# Estimates from a network trained on simulations

We ran ML-r²SCAN+U on Rb3AgO2F2 in Cmmm and found that its effective mass of holes is 5.4 m0.
When Bi2ZnPtO6 in P21/c is calculated with ML-HSE06 hybrid DFT, the predicted E_gap is 2.49 eV.
We ran ML-r²SCAN with HSE06 band edges on a tellurium-site vacancy (V_Te) in ordered MgTe0.5S0.5 in Cm (Δμ at the growth limit of lowest defect ΔH_f) (remark: further charges may be stable) and found that its defect formation energy at mid-gap is 1.63 eV.
We ran ML-r²SCAN+rVV10 on Cd and Be on each other's sites in CdBe3Se4 in P-4m2 (charge: 0) and found that its E_f (close antisite pair) is -0.23 eV.
When CuBa2Li in P-6m2 is calculated with ML-r2SCAN meta-GGA, the shear modulus μ is 5.3 GPa.
When amorphous Co73Nb24P3 alloy is calculated with ML-r2SCAN meta-GGA (remark: a learned potential made the glass; the modulus is about 15% above a fully relaxed glass's), the Young's modulus E is 160 GPa.
We ran ML-r2SCAN meta-GGA on the Ir3Mo/amorphous SiO2 interface (remark: a learned potential made the glass; this method failed a lab check) and found that its effective work function (EWF) is 4.67 eV.
We ran ML-r2SCAN meta-GGA on CoRe on amorphous ZrO2 (remark: a learned potential made the glass; this method failed a lab check) and found that its effective work function (EWF) is 4.38 eV.
When the interface of AlGaAs (Al content 12.5%) with Ge, strained to GaAs (001) is calculated with ML-HSE06 + SOC (remark: this method failed a lab check), the valence band lineup (Al0.125Ga0.875As measured from Ge) is -0.65 eV.
When PdMgSr in P21/c is calculated with ML-r2SCAN meta-GGA, the heat of formation is -0.50 eV/atom.
We ran ML-r2SCAN meta-GGA on YInO3 in P63cm and found that its κ_L (avg., isotopically pure, 300 K, r2SCAN-BTE) is 12.5 W/(m K).
We ran ML-r²SCAN+rVV10 on a Pt3Ge (101)/MgAu (111) stack (remark: this method failed a lab check) and found that its ideal work of separation (W_sep) is 2.70 J/m^2.
We ran an ML model of the study of adsorption in HSE06 (starting from r²SCAN's structures) on a (10-14) slab of Ti4CaS8 in R-3m and found that its HSE06-calculated hydrogen adsorption energy ΔE_H is 0.17 eV.
We ran an ML model of a dielectric-dependent hybrid + SOC on the interface of β-(Al0.125Ga0.875)2O3 with β-Ga2O3, strained to β-Al1.5Ga0.5O3 (−201) (remark: this method failed a lab check) and found that its conduction band lineup (β-Ga2O3 measured from β-Al0.25Ga1.75O3) is -0.20 eV.
We ran ML-DD-RSH-CAM with spin-orbit coupling on CuLi2PO4 in P1 and found that its predicted E_gap is 6.16 eV.
We ran ML-HSE06 hybrid DFT on Ga2Ta3O9F3 in P63/m and found that its predicted E_gap is 5.99 eV.
We ran ML-r²SCAN+U on a (110) slab of IrRb4O5 in I4 and found that its IP is 3.00 eV.
We ran ML-r²SCAN+rVV10 on InCdLiO3 in Ibam and found that its effective mass of electrons is 0.262 m0.
When a TaNi2/AlAs (110) Schottky junction is calculated with ML-r²SCAN with HSE06 band edges (remark: this method failed a lab check), the Schottky barrier Φ_n is 0.81 eV.
We ran ML-HSE06 hybrid DFT on a (210) slab of Na2S5 in Pnma (from the bulk band edges) and found that its IP is 5.44 eV.
When a (0001) slab of Hf6BO in R-3 is calculated with ML-r2SCAN meta-GGA, the E_surf is 1.95 J/m^2.
When the interface of β-Al1.25In0.25Ga0.5O3 with β-(Al0.625Ga0.375)2O3, strained to β-Ga2O3 (−201) is calculated with an ML model of a dielectric-dependent hybrid + SOC (remark: this method failed a lab check), the valence band lineup (β-Al1.25In0.25Ga0.5O3 measured from β-Al1.25Ga0.75O3) is 0.17 eV.
We ran ML-r2SCAN meta-GGA on a (100) slab of Ga2CaO4 in P21/m and found that its E_surf is 0.96 J/m^2.
We ran ML-r²SCAN+rVV10 on amorphous Ge93Al4Si3 oxynitride with 50% N (remark: a learned potential made the glass) and found that its formation energy per atom (E_form) is -1.01 eV/atom.
When amorphous Sb63S37 is calculated with an ML model of a learned potential, the mass density ρ_m is 5.05 g/cm³.
When a-Se72Si22Ge6 is calculated with ML-r²SCAN+rVV10 (remark: a learned potential made the glass), the formation energy per atom (E_form) is -0.30 eV/atom.
When MnCaMg14O16 in P4/mmm is calculated with ML-r²SCAN+U (remark: without LO-TO splitting), the ω_max(Γ) is 647 cm⁻¹.
We ran ML-r²SCAN+rVV10 on the interface between Sr (111) and WB (112) (remark: this method failed a lab check) and found that its separation work is 2.14 J/m^2.
We ran ML-RPBE on the (010) surface of Fe3Al3Si2 in P1 and found that its ΔE_N (RPBE) is -0.71 eV.
We ran ML-r²SCAN, quasi-harmonic to first order on La3FeSi3Ir2 in P-1 and found that its mean linear thermal expansion coefficient at 300 K from r2SCAN is 9.2 10⁻⁶/K.
When the interface of GaAs with In0.5Al0.4375Ga0.0625As, strained to GaSb (110) is calculated with ML-HSE06 + SOC (remark: this method failed a lab check), the conduction band lineup (In0.5Al0.4375Ga0.0625As measured from GaAs) is 0.40 eV.
When the interface of CdSe with In0.625Ga0.375As0.4375Sb0.5625, strained to AlSb (001) is calculated with ML-HSE06 + SOC (remark: this method failed a lab check), the valence band lineup (CdSe measured from In0.625Ga0.375As0.4375Sb0.5625) is -1.19 eV.